Machine-learning estimates for real and hypothetical materials.

When a PtGe₂(010) contact on BiOI(001) is calculated with ML-r2SCAN+rVV10 with HSE06 band edges (remark: this method failed a lab check), the E_c − E_F at the interface is -0.47 eV.
We ran ML-r²SCAN on the Ti-Rh-Zn compound Ti₂Rh₄Zn₃ (P3̄m1) and found that its B_0 is 188 GPa.
When a CaZrO₃/KNbO₃ heterostructure, strained to PbZr₀.₅Hf₀.₅O₃ (001) is calculated with an ML model of a dielectric-dependent hybrid + spin-orbit coupling (remark: this method failed a lab check), the CBO (KNbO₃ relative to CaZrO₃) is -2.67 eV.
We ran ML-r2SCAN with HSE06 band edges on the SnP₃/H-terminated diamond(110) interface (remark: this method failed a lab check) and found that its E_c − E_F at the interface is 4.91 eV.
When amorphous Ga48Ge27W25 oxide is calculated with ML-r2SCAN+rVV10 (remark: a learned potential made the glass), the density ρ is 4.88 g cm⁻³.
We ran ML-r2SCAN+rVV10 with HSE06 band edges on the LiTaO₃(112̄0)/Mo(110) interface and found that its E_c − E_F at the interface is 1.18 eV.
We ran ML-r2SCAN+rVV10 with HSE06 band edges on V_{Mo} in Mo2 O1 Se3 (P3m1) (remark: further charges may be stable) and found that its transition level ε(0/-) measured from the VBM is 0.59 eV.
When a (010) slab of Co₃MnO₄ (cobalt manganese oxide) (Pmn2₁) (from the bulk band edges) is calculated with ML-HSE, the ionization potential (IP) is 5.75 eV.
We ran ML-r2SCAN+rVV10 on Ba₃In₂O₆(001) deposited on MgAl₂O₄(100) (remark: this method failed a lab check) and found that its work of separation (WoS) is 1.82 J/m2.
We ran ML-r2SCAN with HSE06 band edges on Ca_{Sc} in K1 S1 Sc1 Se1 (R3m) (in the growth that favours it most) (remark: further charges may be stable) and found that its midgap formation energy is -0.01 eV.
We ran ML-r2SCAN+rVV10 on amorphous WO₃-Al₂O₃-ZrO₂ (molar ratio 76:17:7) (remark: a learned potential made the glass) and found that its modulus of elasticity is 45.2 GPa.
When O11 P2 Sn1 Sr1 W1 (Cc) is calculated with ML-r²SCAN, the r2SCAN-calculated ε_inf is 3.23.